These calculated values have been blurred a little, so none is exact.

Approximate DFT-HSE06 | the vacancy–N complex (V_In–N_O) in InGaZnO4 (P2/m, no. 10, ordered alloy) (remark: the host may rearrange around v_In(0)) | binding energy (positive if they attract) (between neutral defects) | about 3.14 eV
Based on approximate DFT-HSE06, the binding energy (positive if they attract) (between neutral defects) for La on Zr's site next to Ti on Zr's site in monoclinic ZrO2 (P21/c) is estimated at about 0.58 eV.
If approximate DFT-HSE06 is used for the Li–As complex (Li_Ga–As_N) in GaN (remark: As_N–Li_Ga can rearrange into a lower defect), the resulting binding energy (positive if they attract) (between neutral defects) is 2.5 eV.
Estimated binding energy (positive if they attract) (between neutral defects) for the H–vacancy complex (H_i–V_Zr) in zircon-type ZrSiO4 (remark: the host may rearrange around v_Zr–H_i(0); the host may rearrange around v_Zr(0)) (approximate DFT-HSE06): about 6.36 eV.
In the case of F on O's site next to a vacancy of Al in rhombohedral LaAlO3 (R-3c) (remark: the host may rearrange around F_O–v_Al(0)), the binding energy (positive if they attract) (between neutral defects) from approximate DFT-HSE06 is 5.5 eV.
Entry for P on Ge's site next to P on Ge's site in diamond-cubic Ge (Fd-3m): approximate DFT-HSE06 binding energy (positive if they attract) (between neutral defects) = about -0.37 eV.
Approximate DFT-HSE06 | the Sn–Se complex (Sn_Ga–Se_As) in GaAs | binding energy (positive if they attract) (between neutral defects) | about 0.2 eV
